Estimates from a network trained on simulations.

At the ML-HSE06 with spin–orbit coupling level, the MgS1−xTex (x = 0.4375)/ZnxMg1−xTe (x = 0.5625) heterojunction, pseudomorphic on GaSb(110) (remark: this method failed a lab check) shows a barrier height for electrons going from MgS0.5625Te0.4375 to Zn0.5625Mg0.4375Te of 0.38 eV. At the ML-HSE06 with spin–orbit coupling level, the In0.25Ga0.75As0.75Sb0.25/Al0.4375Ga0.5625As0.5Sb0.5 heterojunction, pseudomorphic on InP(001) (remark: this method failed a lab check) shows a barrier height for electrons going from In0.25Ga0.75As0.75Sb0.25 to Al0.4375Ga0.5625As0.5Sb0.5 of 0.73 eV. According to ML-HSE06 with spin–orbit coupling, the GaAs1−xPx (x = 0.375)/InxGa1−xP (x = 0.6875) heterojunction, pseudomorphic on InP(001) (remark: this method failed a lab check) has a barrier height for electrons going from GaAs0.625P0.375 to In0.6875Ga0.3125P of -0.01 eV. At the ML-HSE06 with spin–orbit coupling level, the GaAs1−xPx (x = 0.1875)/Al0.4375Ga0.5625As0.75P0.25 heterojunction, pseudomorphic on GaAs0.9375Sb0.0625(001) (remark: this method failed a lab check) shows a barrier height for electrons going from GaAs0.8125P0.1875 to Al0.4375Ga0.5625As0.75P0.25 of 0.18 eV. According to ML-HSE06 with spin–orbit coupling, the HgxCd1−xSe (x = 0.125)/HgxMg1−xTe (x = 0.5625) heterojunction, pseudomorphic on CdTe(110) (remark: this method failed a lab check) has a barrier height for electrons going from Hg0.125Cd0.875Se to Hg0.5625Mg0.4375Te of 0.67 eV. According to ML-HSE06 with spin–orbit coupling, the ZnS1−xTex (x = 0.3125)/GaAs1−xPx (x = 0.5) heterojunction, pseudomorphic on Ge(110) (remark: this method failed a lab check) has a barrier height for electrons going from ZnS0.6875Te0.3125 to GaAs0.5P0.5 of 0.12 eV. At the ML-HSE06 with spin–orbit coupling level, the In0.5Al0.125Ga0.375As/AlxGa1−xAs (x = 0.1875) heterojunction, pseudomorphic on In0.125Ga0.875As(001) (remark: this method failed a lab check) shows a barrier height for electrons going from In0.5Al0.125Ga0.375As to Al0.1875Ga0.8125As of 0.35 eV. According to ML-HSE06 with spin–orbit coupling, the In0.1875Al0.75Ga0.0625As0.375P0.625/Ge1−xSnx (x = 0.0625) heterojunction, pseudomorphic on In0.5Al0.5As(001) (remark: this method failed a lab check) has a barrier height for electrons going from In0.1875Al0.75Ga0.0625As0.375P0.625 to Ge0.9375Sn0.0625 of -0.31 eV.